# Output of a DFT surrogate

Calculations on Sc<sub>3</sub>PtSn<sub>3</sub> (space group C2/m, No. 12) with ML-r2SCAN yield an estimated band gap of 0.00 eV.

With ML-r²SCAN+rVV10, we obtain for LiIn<sub>3</sub>Ta<sub>2</sub>O<sub>6</sub> (space group P6<sub>3</sub>/mcm, No. 193) a Drude plasma energy ħΩ_p of 4.66 eV.

Calculations on a film of cubic Cu (110) on SiO<sub>2</sub> (110) (I-42d) with ML-r²SCAN+rVV10 with HSE06 band edges (remark: this method failed a lab check) yield a Schottky barrier to the conduction band of 3.43 eV.

With ML-r²SCAN with HSE06 band edges, we obtain for ZrPt<sub>3</sub> on Ga<sub>2</sub>AsSb (001) (remark: this method failed a lab check) a Schottky barrier to the conduction band of 0.16 eV.

With ML-DD-RSH-CAM, we obtain for chlorine substituting for sulfur in Mg<sub>4</sub>Se<sub>3</sub>S (space group Pmn2<sub>1</sub>, No. 31) (remark: further charges may be stable) a donor level (1+/0) above E<sub>v</sub> of 4.33 eV.

With ML-HSE06, we obtain for a β-manganese gallium sulfide(110) slab (from the bulk band edges) an ionization energy of 7.22 eV.

With ML-r2SCAN, we obtain for a LuHfRu<sub>2</sub>(111) slab (space group Fm-3m, No. 225) a work function Φ of 3.48 eV.

With ML-r²SCAN+rVV10 with HSE06 band edges, we obtain for the KCl(110) [Fm-3m]/BaSnF6(11-20) [R-3] heterojunction a valence-band offset (KCl minus BaSnF<sub>6</sub>) of 3.24 eV.